A machine-learned model estimated all of the following values to approximate the stated functional; they are not calculations or measurements. Some random noise has been added.

The surrogate DFT-r2SCAN functional places the work of separation (relaxed, with the impurity staying on whichever surface gives the lower energy) for the Re(0001)/AlN(11-20) (wurtzite structure) interface after the addition of a sheet density of 7.5e14 Mg atoms per cm² (remark: not checked against measurements) at 1.8 J/m2.
Applied to a cluster of three Al substituted next to a vacancy in Ge after capturing the N_i defect (remark: all defects neutral), surrogate DFT-HSE06 gives the incremental interstitial binding energy as 5.41 eV.
For a system consisting of a film of Mo(110) on Ta3N5(110) (pseudobrookite structure) with Cl at an areal density of 5.3 nm^-2 at the interface (remark: not checked against measurements), the surrogate DFT-r2SCAN work of separation (relaxed separated slabs minus the joined interface, per unit area, with the impurity on its preferred side) is about 0.1 J/m2.
[surrogate DFT-HSE06] The pair binding energy for a complex of the Si-on-S substitution and an extra Ru atom on the monolayer at nearest-neighbour separation in 1L MoS2 (remark: all defects neutral) is 2.8 eV.
The surrogate DFT-r2SCAN work of adhesion (energy per area to part the interface into relaxed surfaces, leaving the impurity where the energy is lower) for an interface holding N at a coverage of 0.29 ML between Ru(0001) and BaO-ended BaSnO3(001) (cubic perovskite structure) (remark: not checked against measurements) is 0.5 J/m2.
As for the strontium–zinc complex (SrSi–ZnSi) in Si, the E_bind for neutral defects (isolated defects minus complex) with surrogate DFT-HSE06 comes out at 1.9 eV.
System: an interface holding 6.4 atoms/nm² of F between Pt(001) and LiTaO3(10-10) (lithium niobate structure) (remark: this method failed a lab check: a work of adhesion's change between two substrates); functional: surrogate r2SCAN+rVV10; relaxed separation work: about 1.5 J/m2.
The entry for Re on Si's site next to interstitial Nb in zinc-blende SiGe (F-43m, an ordered alloy) records the surrogate DFT-HSE06 binding energy (isolated defects minus complex) for neutral defects as 2.0 eV.
For the binding energy of the complex (neutral defects, positive = bound) for C at the In position adjacent to W at an interstitial site (C(In)–W(i)) in InP, the surrogate DFT-HSE06 value is 4.1 eV.
Within the surrogate DFT-HSE06 approximation, the neutral-state binding energy for a pair of adjacent defects in 1L WSe2 comprising one Ag atom adsorbed on the sheet and the Pt adatom takes the value 1.0 eV.
The table lists the surrogate DFT-HSE06 binding energy (energy released when two neutral defects form a neutral pair) for a single Mo vacancy in 1L MoTe2 after capturing a single Pd adatom as 3.2 eV.
